Machine-learned estimates follow: all values approximate what the named method would give, and none is a calculation or measurement. Some random noise has been added.

If you need the binding energy (neutral defects, positive means attraction) for Al on Zr's site next to interstitial Sc in HfZrO4 (Pc, an ordered alloy), ML-estimated HSE06 hybrid DFT gives 6.2 eV.
For the segregation energy (final minus initial energy as the dopant leaves the semiconductor interior for the best interface site) for substitutional Al at the interface of germanium(111) with an overlayer of platinum digermanide (CaCl2 type) (remark: an idealized interface), the ML-estimated r2SCAN meta-GGA value is about -1.03 eV.
With exchange and correlation described by ML-estimated r2SCAN meta-GGA, the interface segregation energy for interstitial O at the interface of silicon(111) with an overlayer of yttrium diboride (remark: an idealized interface) is -2.30 eV.
System: the Sb–Mg complex (Sb_Ga–Mg_Ga) in alpha-gallium mononitride; functional: ML-estimated HSE06 hybrid DFT; E_b (isolated defects minus complex) for neutral defects: 3.6 eV.
